amorphous Ti45Zr34Pb21 oxide | ML-r2SCAN+rVV10 (remark: a learned potential made the glass) | density: 5.6 g/cm³
amorphous B67Mo25P8 oxide | ML-r2SCAN+rVV10 (remark: a learned potential made the glass) | density: 2.9 g/cm³
amorphous P25W75 | ML-r2SCAN (remark: a learned potential made the glass) | density: 15.8 g/cm³
amorphous MgO-Ga2O3-SiO2 (molar ratio 70.8:24.2:5) | ML-r2SCAN+rVV10 (remark: a learned potential made the glass) | density: 3.9 g/cm³
amorphous Te80Sb16Ge4 | ML-r2SCAN+rVV10 (remark: a learned potential made the glass) | density: 5.8 g/cm³
amorphous S53Te26Ba19Sb2 | ML-r2SCAN+rVV10 (remark: a learned potential made the glass) | density: 4.4 g/cm³
amorphous P52Se48 | ML-r2SCAN+rVV10 (remark: a learned potential made the glass) | density: 3.5 g/cm³
amorphous Fe75Hf25 oxide | ML-r2SCAN+rVV10 (remark: a learned potential made the glass) | density: 6.6 g/cm³
amorphous Al2O3-SiO2-HfO2 (molar ratio 25:38.7:36.2) | ML-r2SCAN+rVV10 (remark: a learned potential made the glass) | density: 4.8 g/cm³
amorphous WO3-Ga2O3 (molar ratio 93.6:6.4) | ML-r2SCAN+rVV10 (remark: a learned potential made the glass) | density: 5.2 g/cm³
amorphous Co66N34 | ML-r2SCAN (remark: a learned potential made the glass) | density: 7.2 g/cm³
amorphous Al56Y28Hf16 oxide | ML-r2SCAN+rVV10 (remark: a learned potential made the glass) | density: 5.0 g/cm³
amorphous Ge59Hf22Ti19 oxide | ML-r2SCAN+rVV10 (remark: a learned potential made the glass) | density: 5.0 g/cm³
amorphous La68Al32 oxide | ML-r2SCAN+rVV10 (remark: a learned potential made the glass) | density: 5.5 g/cm³
amorphous Sb57Cu23Al20 oxide | ML-r2SCAN+rVV10 (remark: a learned potential made the glass) | density: 5.5 g/cm³
amorphous Se39Sb29Ge25S7 | ML-r2SCAN+rVV10 (remark: a learned potential made the glass) | density: 5.0 g/cm³
amorphous Y40Ge22Al22In16 oxide | ML-r2SCAN+rVV10 (remark: a learned potential made the glass) | density: 5.0 g/cm³
amorphous Al2O3-ZrO2-SiO2 (molar ratio 69.5:18.6:11.9) | ML-r2SCAN+rVV10 (remark: a learned potential made the glass) | density: 3.4 g/cm³
amorphous Si65B30P5 | ML-r2SCAN (remark: a learned potential made the glass) | density: 4.0 g/cm³
amorphous SiO2-Ga2O3-Al2O3-SrO (molar ratio 54.1:15.1:10.7:20.1) | ML-r2SCAN+rVV10 (remark: a learned potential made the glass) | density: 3.3 g/cm³
amorphous Zn40Al25In19Nb16 oxide | ML-r2SCAN+rVV10 (remark: a learned potential made the glass) | density: 5.2 g/cm³
amorphous Co61B30Ni9 | ML-r2SCAN (remark: a learned potential made the glass) | density: 8.1 g/cm³
amorphous Cu50Ni26B24 | ML-r2SCAN (remark: a learned potential made the glass) | density: 8.2 g/cm³
amorphous ZrO2-La2O3-SiO2-TiO2 (molar ratio 60:11.1:14.4:14.4) | ML-r2SCAN+rVV10 (remark: a learned potential made the glass) | density: 5.1 g/cm³